Predictions of a model fitted to DFT for possibly hypothetical materials (not simulated directly)

a-Si0.75Ca0.23Sr0.02O1.62N0.09 by ML-r2SCAN (remark: a learned potential made the glass) => low-frequency dielectric constant 6.40
a-Sc2O3-La2O3 (47 mol% La2O3, balance Sc2O3) by ML-r2SCAN (remark: a learned potential made the glass) => low-frequency dielectric constant 23.6
a-SiO2-La2O3-MgO (28.2 mol% La2O3 and 10.3 mol% MgO, balance SiO2) by ML-r2SCAN (remark: a learned potential made the glass) => low-frequency dielectric constant 13.5
a-Si0.46C0.21N0.25H0.08 (ρ = 2.690 g/cm³) by ML-r2SCAN (remark: a learned potential made the glass) => low-frequency dielectric constant 9.9
amorphous Hf83Zr9Sc8 oxynitride with 50% N by ML-r2SCAN (remark: a learned potential made the glass) => low-frequency dielectric constant 25.4
a-Si0.66C0.05N0.21H0.08 (ρ = 2.788 g/cm³) by ML-r2SCAN (remark: a learned potential made the glass) => low-frequency dielectric constant 15.8
a-Se91As5Te4 by ML-r2SCAN (remark: a learned potential made the glass) => low-frequency dielectric constant 9.3
a-ZrO2-La2O3-SiO2 (19 mol% La2O3 and 13.1 mol% SiO2, balance ZrO2) by ML-r2SCAN (remark: a learned potential made the glass) => low-frequency dielectric constant 22.0